A fitted model's guesses for known or invented materials (not first-principles results)

Formula & Symmetry & System & Method & Remark & Result \\
\hline
Sc8Mg(001) surface & I4/mmm, No. 139 & - & ML-r2SCAN meta-GGA & - & electron work function 3.2 eV \\
La3CaGaSe7 & P6_3, No. 173 & - & ML-r2SCAN+rVV10 & - & effective mass of electrons 1.2 mₑ \\
Ru & P6_3/mmc, No. 194 & dilute limit of Co doping & ML-r2SCAN meta-GGA & - & E_sol relative to the pure solute element 0.6 eV \\
TbSiSb(131) surface & Cmcm, No. 63 & - & ML-r2SCAN meta-GGA & - & electron work function 4.0 eV \\
amorphous Y40Al36Nb19Si5 oxide & - & - & ML-r2SCAN with HSE06's shift & a learned potential made the glass; this method failed a lab check & predicted Tauc optical gap 4.6 eV \\
RbBr (100)/PbSe (100) heterointerface, fit 3 & - & - & ML-r2SCAN+rVV10 with HSE06 band edges & - & Ev(film) - Ev(substrate) -2.6 eV \\
ordered Zn0.5Cd0.5SiO3 & C2/c, No. 15 & - & ML-HSE06, on the structure from r2SCAN+U & - & electronic contribution to the dielectric constant 3.0 \\
Cd2PI & P3m1, No. 156 & - & ML-r2SCAN+rVV10 & - & incompressibility 40 GPa \\
interface between Ni (111) and NaF (001) & - & - & ML-r2SCAN+rVV10 with HSE06 band edges & - & electron injection barrier 4.0 eV \\
Al9Si3Ni3Pd9Pt4 & R3 & - & ML-r2SCAN meta-GGA & - & ΔEf -0.8 eV per atom \\
monolayer PbI2 on TaSe2 & - & - & ML-r2SCAN+rVV10 & - & unrelaxed work of separation W_sep 0.2 J m⁻² \\
Ge/Si0.5Ge0.4375Sn0.0625 on Si0.5625Ge0.4375(110) & - & - & ML-HSE06 + spin-orbit coupling & this method failed a lab check & Ec(second layer) - Ec(first layer) -0.2 eV \\
Cs3Be2PaO6 & P-1, No. 2 & - & ML-HSE06 hybrid DFT & - & electronic contribution to the dielectric constant 3.1 \\
Cmcm SrSn(001) on P42/mnm SnO2(100) & - & - & ML-r2SCAN+rVV10 with HSE06 band edges & this method failed a lab check & electron injection barrier -0.6 eV \\
C6H4CaF3Cl2 & P-1, No. 2 & - & ML-r2SCAN+rVV10 & - & incompressibility 16 GPa \\
ReFe2Pt & I-4m2, No. 119 & - & ML-r2SCAN meta-GGA & - & predicted VBM–CBM gap 0.0 eV \\